This document contains no calculations or measurements, only machine-learned estimates of what each named method would give. Some random noise has been added.

The value we adopt for the surrogate HSE06 binding energy (positive if they attract) (between neutral defects) of Na at an interstitial site neighboring Y incorporated on the Si sublattice in zinc-blende SiGe (F-43m, no. 216, an ordered alloy) is 2.19 eV.
Within surrogate HSE06, the complex binding energy (neutral pair from neutral constituents, positive means attraction) for a Se(Ge)-P(Ge) pair in zinc-blende SiGe (F-43m, No. 216, an ordered alloy) comes to 0.3 eV.
Here the sequential binding energy (energy with which the preformed neutral cluster holds one further neutral interstitial) for an extra Ti atom between lattice sites added to a complex of one vacancy and three In on adjoining lattice sites in diamond-cubic germanium is given by surrogate HSE06 as 1.8 eV.
In this work, the E$_b$ (energy cost of separating the pair) for neutral defects for Cu on Si's site next to interstitial Zr in diamond cubic Si (Fd-3m) at the surrogate HSE06 level is 2.6 eV.
The predicted trapping energy (energy released when the neutral cluster binds one more neutral interstitial) for the complex formed when an extra Pd atom between lattice sites joins a vacancy whose nearest neighbours include four Bi in diamond-cubic Ge (Fd-3m), using surrogate HSE06, is 0.8 eV.
Note that the surrogate HSE06 E_bind (positive if bound) for neutral pair from neutral constituents for N on Ge's site next to interstitial Ru in diamond-cubic Ge (Fd-3m) is about 1.86 eV.
Note on the fluorine–tungsten complex (FSi–WGe) in zincblende Si0.5Ge0.5 (ordered alloy structure): pair binding energy (isolated defects minus complex) for neutral defects with surrogate HSE06 is 2.35 eV.
System: the Pt_i defect added to the vacancy-dopant cluster In4V in α-germanium (remark: all defects neutral); functional: surrogate HSE06; interstitial-to-cluster binding energy: 1.7 eV.
The surrogate HSE06 prediction for the stepwise interstitial binding energy of an interstitial vanadium atom held at a complex of one vacancy and four C on adjoining lattice sites in diamond cubic Si (remark: all defects neutral) is 2.8 eV.
For the ZnV complex in Si after capturing one Pd atom in an interstitial position, the interstitial trapping energy (energy before capture minus energy after, neutral charge states throughout) at the surrogate HSE06 level of theory is 3.8 eV.
Within the surrogate HSE06 approximation, the capture energy (drop in energy on adding one neutral interstitial to the neutral cluster) for the complex formed when an extra Cu atom between lattice sites joins a dopant-vacancy complex of composition TeV in diamond-cubic Ge (Fd-3m) takes the value about 3.3 eV.
For Pd on Si's site next to Sb on Si's site in zinc-blende SiGe (F-43m, an ordered alloy), surrogate HSE06 gives the E$_{bind}$ for neutral pair from neutral constituents (> 0 is attractive) as 1.33 eV.
Surrogate HSE06 predicts the cumulative binding energy for a single NZn3V defect in diamond-cubic germanium (Fd-3m, #227) (remark: all defects neutral) to be 4.63 eV.
